Machine-learning estimates, not calculations

Q: What does ML-estimated r2SCAN+rVV10 give for anti-ThCr2Si2-type Gd2BiO2(101) on top of fluorite-type PtIn2(111)?
A: The separation work is 1.02 J/m2.